Surrogate-model predictions (not calculations)

[ML-r²SCAN] Au7Si (Fm-3m): room-temperature resistivity = 19.3 μΩ cm
[ML-r²SCAN] NdTiB4 (P6/mmm): room-temperature resistivity = 12.2 μΩ cm